amorphous Si0.61La0.29Ti0.1O1.86 by ML-HSE (remark: a learned potential made the glass) → estimated band gap Eg including band-tail states 5.0 eV
amorphous Si17Ga13S50Te20 by ML-HSE (remark: a learned potential made the glass) → estimated band gap excluding tail states 2.1 eV
amorphous Se0.45Sb0.28Ge0.14Te0.13 by ML-r2SCAN+D3 (remark: a learned potential made the glass) → estimated band gap excluding tail states 1.4 eV
amorphous Al0.8Si0.2O1.6 by ML-HSE (remark: a learned potential made the glass) → estimated band gap Eg including band-tail states 5.4 eV
amorphous As58Sr38Y4 oxynitride with 27% N by ML-HSE (remark: a learned potential made the glass) → estimated band gap Eg including band-tail states 3.6 eV
amorphous Se0.42Ge0.18Ga0.15S0.14As0.11 by ML-r2SCAN+D3 (remark: a learned potential made the glass) → estimated band gap excluding tail states 1.8 eV
amorphous S0.84Ge0.1Sb0.06 by ML-HSE (remark: a learned potential made the glass) → estimated band gap excluding tail states 2.9 eV
amorphous Te0.46S0.36Ge0.18 by ML-HSE (remark: a learned potential made the glass) → estimated band gap excluding tail states 1.7 eV
amorphous Si61Al39 oxynitride with 27% N by ML-r²SCAN (remark: a learned potential made the glass) → estimated band gap Eg including band-tail states 3.7 eV
amorphous Al0.6La0.23Si0.11Y0.06O1.55 by ML-r²SCAN (remark: a learned potential made the glass) → estimated band gap Eg including band-tail states 4.2 eV
amorphous Ge19Se29Te52 by ML-HSE (remark: a learned potential made the glass) → estimated band gap excluding tail states 1.5 eV
amorphous germanium tantalum oxynitride (Ta/(Ge+Ta) = 0.27, N/(N+O) = 0.37) by ML-r²SCAN (remark: a learned potential made the glass) → estimated band gap Eg including band-tail states 2.5 eV